Output of a DFT surrogate for real and hypothetical materials (not simulated directly):

According to ML-HSE06 with spin–orbit coupling, the interface of GaAs₀.₃₁₂₅Sb₀.₆₈₇₅ with AlP, coherently strained to (001)-oriented GaP (remark: this method failed a lab check) has a hole barrier from the first layer into the second of 2.1 eV.

According to ML-r2SCAN+rVV10 with HSE06 band edges, an InBr(010)/BaGeF₆(10-10) heterostructure has a valence offset (film less substrate) of 6.1 eV.

According to ML-r2SCAN, quasi-harmonic to first order, La5YAg3Pt11 in C2/m has a mean linear thermal expansion at 300 K by r2SCAN of 11 10⁻⁶/K.

According to an ML model of a dielectric-dependent hybrid with spin–orbit coupling, the interface of K₀.₅Na₀.₅NbO₃ with K₀.₅Ag₀.₅SbO₃, coherently strained to (001)-oriented NdScO₃ (remark: this method failed a lab check) has a hole barrier from the first layer into the second of -0.4 eV.

At the ML-DD-RSH-CAM level, P on S's site in LaS2 in P21/c (remark: further charges may be stable) shows a transition level above valence band (0/-1) of 0.5 eV.

At the ML-r2SCAN meta-GGA level, crystalline MoNbC2 on amorphous HfO2 with 2 O/nm² between them (remark: a learned potential made the glass) shows a unrelaxed work of separation of 2.8 J/m².

At the ML-HSE06 with spin–orbit coupling level, the interface of In₀.₅Ga₀.₅As with In₀.₃₁₂₅Al₀.₆₈₇₅As₀.₅Sb₀.₅, coherently strained to (001)-oriented In₀.₅₅Ga₀.₄₅As (remark: this method failed a lab check) shows an electron barrier from the first layer into the second of 1.0 eV.

According to ML-r2SCAN meta-GGA, Y3Al2In2C5 in C2/m has a bulk modulus of 111 GPa.